Every entry in this file is a machine-learned estimate of what the listed functional would return, not a calculated or measured result. Some random noise has been added.

The value we adopt for the ML-predicted r2SCAN+rVV10 impurity-modified work of separation of the Cr(110)/SiO2(101) (α-cristobalite structure) junction incorporating Cl at a coverage of 1/3 ML (remark: this method failed a lab check: a work of adhesion's change between two substrates) is 0.52 J/m².
With exchange and correlation described by ML-predicted r2SCAN, the segregation energy (negative when the best interface site is more stable than a site inside the semiconductor) for CaBi2 on SiGe(001) with substitutional Se at the interface (remark: an idealized interface) is -2.26 eV.
Entry for a single As atom replacing Si at the interface of SiGe3(001) with an overlayer of amorphous Y0.9Hf0.1O1.55 (remark: an idealized interface; a learned potential made the glass): ML-predicted r2SCAN interface segregation energy (lowest-energy interface site minus semiconductor bulk site) = -0.8 eV.
The ML-predicted r2SCAN interfacial segregation energy (energy at the preferred interface site, taking the semiconductor interior as zero) for the Se-on-Si substitution at the interface of ErBi on Si(111) (remark: an idealized interface) is -2.7 eV.
ML-predicted r2SCAN+rVV10 film-substrate work of separation (including relaxation, with the impurity remaining on the surface where it is more stable) for the W(110)/SiO2(101) (α-cristobalite structure) boundary decorated with S at 0.73 monolayer coverage (remark: this method failed a lab check: a work of adhesion's change between two substrates): 0.3 J/m2.
The entry for the In(101)/Al-ended γ-LiAlO2-type LiAlO2(101) stack with 0.89 ML of O between the layers (remark: this method failed a lab check: a work of adhesion's change between two substrates) records the ML-predicted r2SCAN+rVV10 work of separation as about 2.3 J/m2.
For the Cl interstitial at an interface site in the LaRu2/Ge(001) stack (remark: an idealized interface), the ML-predicted r2SCAN minimum segregation energy (interface minus semiconductor interior, at the most favourable site) is -4.63 eV.
Question: For the Sc_i defect at an interface site in the Zn (hcp)/Si(110) stack (remark: an idealized interface), what is the interface segregation energy in ML-predicted r2SCAN? Answer: -2.5 eV.
Going by ML-predicted r2SCAN, the dopant segregation energy (positive if the dopant prefers the semiconductor interior to every interface site) for TiN (rock salt) on Ge(110) with a single Te atom replacing Ge at the interface (remark: an idealized interface) should be -3.1 eV.
